Approximate values from a learned model for materials that may not exist (not first-principles results).

Compound & Theory & Remark & Tensile modulus [GPa] \\
\hline
amorphous Ca$_{0.76}$Al$_{0.24}$ & ML-r²SCAN & a learned potential made the glass; the modulus is about 15% above a fully relaxed glass's & 22 \\
amorphous Ge45Sn34Ga21 oxide & ML-r2SCAN+rVV10 & a learned potential made the glass & 90 \\
amorphous Ta68Zr23Lu9 oxide & ML-r2SCAN+rVV10 & a learned potential made the glass & 101 \\
amorphous Ti56Ba44 oxide & ML-r2SCAN+rVV10 & a learned potential made the glass & 63 \\
amorphous Ti$_{0.67}$Ge$_{0.25}$W$_{0.08}$O$_{2.08}$ & ML-r2SCAN+rVV10 & a learned potential made the glass & 88 \\
amorphous Se72Ge15La13 oxide & ML-r2SCAN+rVV10 & a learned potential made the glass & 42 \\
amorphous B$_{0.54}$Zr$_{0.46}$ (mass density 2.292 g cm⁻³) & ML-r2SCAN+rVV10 & a learned potential made the glass & 191 \\
amorphous Ta41La39Hf14Al6 oxide & ML-r2SCAN+rVV10 & a learned potential made the glass & 94 \\